Estimated by a model fitted to DFT

With ML-estimated hybrid DFT (HSE06), we obtain for the vacancy-Mg pair (V_O–Mg_La) in hexagonal La2O3 a binding energy (positive if they attract) (Mg_La(-1) + v_O(+1) → Mg_La–v_O(0)) of 0.37 eV. Calculations on the vacancy-Mn pair (V_Sn–Mn_Sn) in cassiterite (SnO2) with ML-estimated hybrid DFT (HSE06) yield a binding energy (positive if they attract) (Mn_Sn(+2) + v_Sn(0) → Mn_Sn–v_Sn(+2)) of 1.56 eV.